Learned estimates of DFT results for real and hypothetical materials (not calculations)

## Pm-3m TiRu(110) on R-3c Fe2O3(0001)
ML-r²SCAN+rVV10 with HSE06 band edges results
remark: this method failed a lab check
E<sub>c</sub> − E<sub>F</sub> at the interface: 1.0 eV

## Fd-3m LiGa(100) contact to Fm-3m SnTe(100)
ML-r²SCAN+rVV10 with HSE06 band edges results
remark: this method failed a lab check
E<sub>c</sub> − E<sub>F</sub> at the interface: 0.3 eV

## P63/mcm Hf5Ge3(10-10) on R-3m YOF(0001)
ML-r²SCAN+rVV10 with HSE06 band edges results
remark: this method failed a lab check
E<sub>c</sub> − E<sub>F</sub> at the interface: 1.6 eV

## P-3m1 Ta<sub>2</sub>C(01-11) contact to I-42d CaGeN<sub>2</sub>(110)
ML-r²SCAN+rVV10 with HSE06 band edges results
remark: this method failed a lab check
E<sub>c</sub> − E<sub>F</sub> at the interface: 1.8 eV